Machine-learning estimates, not calculations

monoclinic hafnium dioxide (P21/c), missing Hf atom neighboring an As-for-O substitution
functional: ML-HSE06
binding energy (positive if they attract) (Fermi level at mid-gap): 3.42 eV

β-gallia (C2/m), interstitial Fe atom neighboring a Na-for-Ga substitution
functional: ML-estimated HSE06
binding energy (positive if they attract) (Na_Ga(-1) + Fe_i(+2) → Na_Ga–Fe_i(+1)): 1.71 eV

zincblende indium(III) phosphide, P self-interstitial neighboring a Re-for-In substitution
functional: estimated HSE06
binding energy (positive if they attract) (between neutral defects): 1.49 eV

α-quartz silicon dioxide (P3221), missing Si atom neighboring a N-for-O substitution
functional: ML-estimated HSE06
binding energy (positive if they attract) (N_O(-1) + v_Si(-4) → N_O–v_Si(-5)): -2.43 eV

ceria (CeO2) (Fm-3m), N on O's site next to interstitial C
functional: ML-estimated HSE06
remark: shallow levels aren't counted
transition level above valence band (+3/+1): 2.55 eV

zincblende zinc(II) sulfide, interstitial Na atom neighboring a Lu-for-Zn substitution
functional: ML-HSE06
binding energy (positive if they attract) (Lu_Zn(+1) + Na_i(+1) → Lu_Zn–Na_i(+2)): -0.29 eV

CoSi2 (Fm-3m), Pd migration by the vacancy mechanism, fluorite-type, on Si's site, paired with a vacancy of Si
functional: ML-r2SCAN
migration barrier: 1.8 eV

diamond-cubic germanium (Fd-3m), substitutional Mg dopant neighboring a substitutional In dopant
functional: estimated HSE06
binding energy (positive if they attract) (Fermi level at mid-gap): -0.62 eV